formula	symmetry	system	functional	result
SiCrO4	P21/c	(21-1) surface	ML-RPBE	RPBE adsorption energy of H -1.6 eV
Fe3GaSb(0001) surface	P-6m2	-	ML-RPBE	RPBE adsorption energy of H -0.5 eV
MgNiPtAu5(101) surface	P4/mmm	-	an ML model of the study of adsorption in HSE06+D4 (starting from r2SCAN's structures)	hydrogen adsorption energy E_ads at the HSE06-D4 level -0.5 eV
Ru4Nb3Zn9(101) surface	P4/mmm	-	ML-RPBE	energy of adsorption of CH3 (GGA-RPBE) 0.4 eV
Mg2As2O7(0001) surface	P-3	-	ML-r²SCAN	H adsorption energy (r2SCAN) 1.1 eV
TiFePtAl(111) surface	F-43m	-	ML-r²SCAN	r²SCAN adsorption energy of NH3 -1.2 eV
ScMg(100) surface	Pm-3m	-	ML-r²SCAN	r²SCAN adsorption energy of OH -2.7 eV
Ti3P(001) surface	Cmcm	-	an ML model of the study of adsorption in HSE06+D4 (starting from r2SCAN's structures)	adsorption energy E_ads of OH calculated using HSE06 with the D4 dispersion correction -2.9 eV